Estimates for ideal, clean interfaces

* MnGa(001)/SnF4(001) stack: ML-estimated r2SCAN+rVV10 (remark: this method failed a lab check: work of separation) ideal work of separation 1.42 J/m2
* W2C(010)/Au(111) stack: ML-estimated r2SCAN+rVV10 ideal work of separation 3.26 J/m2
* ZrSe2(0001)/CuAlS2(110) stack: ML-estimated r2SCAN+rVV10 ideal work of separation 0.22 J/m2
* Rh(100)/Mg3NF3(100) stack: ML-estimated r2SCAN+rVV10 (remark: this method failed a lab check: work of separation) ideal work of separation 1.72 J/m2
* W2B(101)/YGe3(010) stack: ML-estimated r2SCAN+rVV10 ideal work of separation 4.14 J/m2
* Mo5Si3(110)/In(001) stack: ML-estimated r2SCAN+rVV10 ideal work of separation 2.38 J/m2
* TmTl(100)/RbSmS2(0001) stack: ML-estimated r2SCAN+rVV10 (remark: this method failed a lab check: work of separation) ideal work of separation 0.44 J/m2
* Sr(111)/rock salt-structured HfC(001): ML-estimated r2SCAN+rVV10 (remark: this method has passed no lab check, and failed one on pairs that react) ideal work of separation 1.33 J/m2
* SrMg(110)/TiH2(101) stack: ML-estimated r2SCAN+rVV10 ideal work of separation 1.33 J/m2
* Im-3m Fe(110) on P-3m1 TiSe2(0001): ML-estimated r2SCAN+rVV10 ideal work of separation 1.58 J/m2
* P63/mmc Ti(0001) on P4/mmm NbRu(110): ML-estimated r2SCAN+rVV10 ideal work of separation 4.9 J/m2
* Mg2NF(001)/MgF2(100) stack: ML-estimated r2SCAN+rVV10 ideal work of separation 0.95 J/m2
* LiPb(11-20)/YGe(001) stack: ML-estimated r2SCAN+rVV10 ideal work of separation 1.09 J/m2
* Nb3S4(10-10)/K2SnCl6(110) stack: ML-estimated r2SCAN+rVV10 (remark: this method failed a lab check: work of separation) ideal work of separation 1.26 J/m2
* Pnnm CuSe2(001) on Fm-3m LiBr(100): ML-estimated r2SCAN+rVV10 (remark: this method failed a lab check: work of separation) ideal work of separation 0.29 J/m2
* YF3(010)/ScPdSb(110) stack: ML-estimated r2SCAN+rVV10 ideal work of separation 0.78 J/m2